Estimates from a network trained on simulations (not first-principles results)

1. Ba4Sr3Mo5Ru2 in P2/m, monoclinic: ML-r²SCAN rms Fermi velocity 2.57 ×10⁵ m/s
2. AuNbTe2 in P-6m2, hexagonal: ML-r²SCAN rms Fermi velocity 2.81 ×10⁵ m/s
3. Sr3Ru3Zn8 in Immm: ML-r²SCAN rms Fermi velocity 4.39 ×10⁵ m/s
4. Ba2Au3Sn5 in C2/c: ML-r²SCAN rms Fermi velocity 5.25 ×10⁵ m/s
5. Ca2SnAl in Fm-3m, cubic: ML-r²SCAN rms Fermi velocity 8.3 ×10⁵ m/s
6. Ba3Sr3Si2Ge4Pd12 in Cmc2_1, orthorhombic: ML-r²SCAN rms Fermi velocity 3.57 ×10⁵ m/s
7. Sr2PdRh2 in Immm, orthorhombic: ML-r²SCAN rms Fermi velocity 5.16 ×10⁵ m/s
8. CeMo2 in Fd-3m, cubic: ML-r²SCAN rms Fermi velocity 3.27 ×10⁵ m/s